Neural-network predictions for known or invented materials.

Calculations on Mg3Zr4Sc16Ru (P4/mmm) with ML-r²SCAN yield an estimated band gap of 0.0 eV.

With ML-r²SCAN, we obtain for Y$_6$Mg$_5$PdRh$_2$ (P3m1) an estimated band gap of 0.0 eV.

Calculations on Na$_3$UN$_3$ (I4/mcm) with ML-r²SCAN yield an estimated band gap of 1.1 eV.

With ML-r²SCAN+U+rVV10, we obtain for RbKFe$_2$I$_8$ (P$\bar{3}$) an estimated band gap of 1.7 eV.